1. Mo [Im-3m], dilute Pt solute: ML-r2SCAN solution energy relative to the elemental solute 0.33 eV
2. LaAs5O14 [P21/c]: ML-HSE06 estimated band gap E$_g$ 4.41 eV
3. CaO$_2$H$_2$(0001) on TiO$_2$(100) [P4$_2$/mnm]: ML-r²SCAN+rVV10 with HSE06 band edges valence band discontinuity ΔE$_v$ (positive if higher in CaO$_2$H$_2$) 1.80 eV
4. Cs$_{18}$CrMn$_{14}$O$_4$I$_{10}$ [P1, no. 1]: ML-r²SCAN+rVV10 estimated band gap E$_g$ 0.78 eV